Surrogate-model predictions

Crystal  Theory  Work of separation [J/m²]
P6_3/mmc Ta3AlC2 (0001) on a Pnma CoB (001) substrate  ML-estimated r2SCAN+rVV10  6.8
Pm-3m TbMg(111) on P63/mmc Ti3AlC2(0001)  ML-estimated r2SCAN+rVV10  3